# Properties predicted by machine learning for real and hypothetical materials (not calculations)

Q: What does ML-r2SCAN meta-GGA give for HgLaO(BO3) (P3121)?
A: The energy of formation is -2.50 eV/atom.

Task: estimate the ML-r2SCAN meta-GGA result for Li2PdCl6 (P42/mnm).
Answer: bulk modulus 24.6 GPa

Task: estimate the ML-r2SCAN meta-GGA result for CaSb2O6 (F-43m).
Answer: shear modulus 50 GPa

Q: What does ML-r2SCAN with HSE06 band edges give for titanium substituting for aluminum (Ti_Al) in AlN (P42/mnm) (remark: further charges may be stable)?
A: The transition level above valence band (0/-1) is 5.04 eV.

Q: What does ML-r2SCAN meta-GGA give for Rb2ZrGe2O6 (C2/m)?
A: The hole mass is 1.20 m_e.

Task: estimate the ML-HSE06+SOC result for the InAs/Al0.5In0.5Sb interface, coherently strained to (110)-oriented InP (remark: this method failed a lab check).
Answer: hole barrier from the first layer into the second -0.67 eV

Q: What does ML-r2SCAN+rVV10 with HSE06 band edges give for ZnSe(110) (F-43m) grown on Bi4Ge3O12(110) (I-43d)?
A: The valence offset (film less substrate) is 1.60 eV.

Task: estimate the ML-r2SCAN with HSE06 band edges result for interstitial Se in Ag2Al2Se3S (P3) (in the growth that favours it most) (remark: further charges may be stable).
Answer: formation energy with Fermi level in mid gap 1.49 eV

Task: estimate the ML-HSE06+SOC result for the AlP0.5625As0.4375/Al0.4375In0.5625P interface, coherently strained to (001)-oriented GaAs (remark: this method failed a lab check).
Answer: electron barrier from the first layer into the second 0.33 eV

Task: estimate the ML-r2SCAN meta-GGA result for RhI4 (Fdd2).
Answer: shear modulus 6.3 GPa

Task: estimate the ML-r2SCAN+U result for VPdO6 (110) (Fm-3m).
Answer: work function 6.96 eV

Q: What does ML-r2SCAN meta-GGA give for Pd5Sb4Se5 (R3m)?
A: The energy of formation is -0.39 eV/atom.